Estimates, from a fitted model

ML-estimated elastic constant C11 [GPa]:
Al0.13Sc0.87N | 410
ZrGe0.15C0.85 | 390
Re0.94P0.06 | 581
Cs2NaErBr6 | 33
TaNiPt (space group Fm-3m) | 310
MnPdO3 | 270
HoNi2Fe2Au | 170
BaAlSi3 | 110
NaTa4SbO7 | 310
Ta0.29W0.71 | 450
LuCo2B2C0.8Si0.2 | 340
ordered K0.5Rb0.5Br | 34
TaLu3 | 100
tetragonal LuB2Ir2C (space group I4/mmm, No. 139) | 350
MoTiV | 250
Mo3Sb6.23Te0.77 | 180